Formula  Space group  System  Functional  Remark  Result
Fd-3m ZrMo2(111) on Im-3m W(110)  -  -  ML-r2SCAN+rVV10  this method failed a lab check  ideal work of separation 5.80 J/m²
junction between KNbO3 and LaSc0.5Y0.5O3 (substrate: KNbO3(001))  -  -  an ML model of a dielectric-dependent hybrid with spin–orbit coupling  this method failed a lab check  conduction-band edge of LaSc0.5Y0.5O3 above that of KNbO3 3.60 eV
a-(HfO2)0.881(ZrO2)0.083(Al2O3)0.036  -  -  ML-r2SCAN with HSE06's shift  a learned potential made the glass; this method failed a lab check  predicted Tauc optical gap 5.43 eV
a-SiO2/a-HfO2 interface with ScO_x interlayer (Sc dose 3.6×10¹⁴ cm⁻²)  -  -  ML-DFT (r2SCAN)  a learned potential made the glass; this method failed a lab check; the HfO2 is largely crystalline  ΔVt -0.118 V
Li3Cu2Al5Te10  Pna21  -  ML-DFT (r2SCAN)  -  high-frequency dielectric constant ε∞ (r2SCAN) 6.60
Ga4Mg3SrN4O4  No. 2  -  ML-DFT (r2SCAN)  -  optical dielectric constant 4.21
CaMgF4  P21  (100) surface  ML-DFT (r2SCAN)  -  ionization potential (IP) 8.72 eV
Mg  No. 194  dilute-limit Mn incorporation  ML-DFT (r2SCAN)  -  impurity solution energy relative to its pure element 0.44 eV
Ni4VLa5Sr5O20  No. 1  -  ML-r2SCAN, quasi-harmonic to first order  -  mean linear thermal expansion coefficient at 300 K from r2SCAN 11.5 ppm/K
barium tungsten oxide (BaWO4)  No. 13  barium vacancy (V_Ba) diffusion, ion charge: 2, path: the easiest  ML-r2SCAN on a learned potential's paths  -  migration barrier 1.31 eV
amorphous Se73Y27 oxynitride with 34% N  -  -  ML-DFT (r2SCAN)  a learned potential made the glass  formation energy per atom -1.59 eV atom⁻¹
rubidium vanadium oxide (Rb3V5O14)  No. 157  -  ML-r2SCAN+rVV10  -  compression modulus 44.5 GPa
Al0.625Ga0.375As/In0.8125Al0.0625Ga0.125P on In0.875Al0.125As(001)  -  -  ML-HSE06 with spin–orbit coupling  this method failed a lab check  valence-band edge of Al0.625Ga0.375As above that of In0.8125Al0.0625Ga0.125P 0.23 eV
Tl2Ge3As3Se2S2  No. 162  -  ML-DFT (r2SCAN)  -  high-frequency dielectric constant ε∞ (r2SCAN) 10.1
Fm-3m Na2S(111) on Fm-3m KCl(100)  -  -  ML-r2SCAN+rVV10 with HSE06 band edges  -  valence-band edge of Na2S above that of KCl 2.38 eV
protactinium plutonium sulfide (PaPuS3)  No. 62  (010) face  ML-DFT (r2SCAN)  -  E_vac − EF 3.49 eV
calcium bismuth tantalum oxide (Ca2BiTaO6)  No. 14  -  ML-DFT (r2SCAN)  -  high-frequency dielectric constant ε∞ (r2SCAN) 4.99
junction between β-Al1.25In0.25Ga0.5O3 and β-Al0.5In0.25Ga1.25O3 (substrate: β-Ga2O3(010))  -  -  an ML model of a dielectric-dependent hybrid with spin–orbit coupling  this method failed a lab check  conduction-band edge of β-Al0.5In0.25Ga1.25O3 above that of β-Al1.25In0.25Ga0.5O3 -0.52 eV
Al3Sc(111)/Ca-terminated orthorhombic perovskite-type CaTiO3(010) interface  -  -  ML-r2SCAN+rVV10 with HSE06 band edges  -  n-type barrier height 0.30 eV
La-Y-Ag-Sn compound LaYAgSn  No. 216  (311) face  ML-r2SCAN+rVV10  -  E_vac − EF 3.21 eV
Cu2UO10Nb2  No. 12  -  ML-r2SCAN and HSE06  -  εs 15.5
KCdO3C3N3  No. 2  -  ML-DFT (r2SCAN)  -  εs 5.92
a-(ZrO2)0.47(HfO2)0.25(SiO2)0.25(TiO2)0.03  -  -  ML-r2SCAN+rVV10  a learned potential made the glass  mass density 5.60 g/cm^3
potassium iridium oxide (K6Ir2O9)  No. 63  V_O^× center, O-rich conditions  ML-DFT (r2SCAN)  -  defect formation energy 1.31 eV